Estimates for ideal, clean interfaces

crystal & theory & remark & W$_{sep}$ [J/m²] \\
\hline
pyrite CuS$_{2}$(100) on top of face-centered cubic Rh(100) & surrogate r2SCAN+rVV10 & - & 2.77 \\
face-centered cubic Pt(111) on top of tetragonal SrS$_{2}$(100) & surrogate r2SCAN+rVV10 & this method failed a lab check: work of separation & 1.89 \\
cubic Laves phase LuIr$_{2}$(111) on top of rutile-type IrO$_{2}$(100) & surrogate r2SCAN+rVV10 & - & 5.01 \\
orthorhombic Si$_{2}$N$_{2}$O(100) on top of orthorhombic BaSiN$_{2}$(010) & surrogate r2SCAN+rVV10 & - & 1.13 \\
tetragonal Sn(110) on top of tetragonal Ba$_{2}$Nb$_{5}$O$_{9}$(001) & surrogate r2SCAN+rVV10 & - & 1.05 \\
body-centered cubic Ra(100) on top of rhombohedral LaAlO$_{3}$(11$\bar{2}$0) & surrogate r2SCAN+rVV10 & this method failed a lab check: work of separation & 0.74 \\
hexagonal TiB$_{2}$(10$\bar{1}$2) on top of tetragonal V$_{8}$N(110) & surrogate r2SCAN+rVV10 & - & 6.53 \\
CaCu5-type YCo$_{5}$(0001) on top of cubic Ni$_{3}$Ge(100) & surrogate r2SCAN+rVV10 & - & 4.55 \\